Approximate values from a learned model for real and hypothetical materials (not first-principles results).

| compound | symmetry | functional | energy offset between the first and second valence bands [eV] |
|---|---|---|---|
| C₁₅H₁₆Cl₂N₂Pt | #2 | ML-r2SCAN+rVV10 | 0.039 |
| Cs₂CdO₂ (cesium cadmium oxide) | #60 | ML-DFT-r2SCAN | 0.001 |
| Y2VGaO7 | P1 | ML-DFT-r2SCAN | 0.085 |
| Ca₄P₂Se | #122 | ML-r2SCAN+rVV10 | 0.001 |
| Fr₂AgCuF₆ (francium silver copper fluoride) | #139 | ML-DFT-r2SCAN | 0.313 |
| Rb₂NbSCl₅ | #107 | ML-r2SCAN+rVV10 | 0.002 |
| Ba₂Na₃SrV₃O₁₂ | #1 | ML-DFT-r2SCAN | 0.006 |
| Ca₃ZnSeN₂ | #123 | ML-DFT-r2SCAN | 0.002 |
| C15H13N5O | P-1 | ML-DFT-r2SCAN | 0.041 |
| CaAgAsS₃ | #198 | ML-DFT-r2SCAN | 0.000 |
| AsSeOF₇ | #36 | ML-r2SCAN+rVV10 | 0.001 |
| Ca₃As₄O₁₃ | #15 | ML-DFT-r2SCAN | 0.004 |
| Na3Y2ScS6 | C2/m | ML-DFT-r2SCAN | 0.000 |
| CsRbIn₂P₂S₁₂ | #2 | ML-r2SCAN+rVV10 | 0.023 |
| In₂ZrS₃ (indium zirconium sulfide) | #12 | ML-DFT-r2SCAN | 0.920 |
| BaNaY2NpBr6Cl6 | P-31c | ML-r2SCAN+rVV10 | 0.002 |